# Output of a DFT surrogate for known or invented materials (not first-principles results)

the platinum nickel germanide Pt2NiGe [#123] was studied in ML-r2SCAN, where its elastic constant (C44) equals 80.7 GPa. Within ML-r2SCAN, intermetallic Ni2Ir [#205] is found to have an elastic constant (C44) of 131.1 GPa. Within ML-r2SCAN, the samarium nickel phosphide SmNi4P2 [#160] is found to have an elastic constant (C44) of 69.2 GPa. Within ML-r2SCAN, Li2SiSeS2 [#44] is found to have an elastic constant (C44) of 17.1 GPa. Within ML-r2SCAN, intermetallic Mg3Mn2PdPt12 [#11] is found to have an elastic constant (C44) of 86.9 GPa. Within ML-r2SCAN, intermetallic EuZn13 [#226] is found to have an elastic constant (C44) of 56.8 GPa. Within ML-r2SCAN, intermetallic CaAu6 [#63] is found to have an elastic constant (C44) of 16.2 GPa. the barium zinc boride Ba2Zn3B [#69] was studied in ML-r2SCAN, where its elastic constant (C44) equals 13.8 GPa.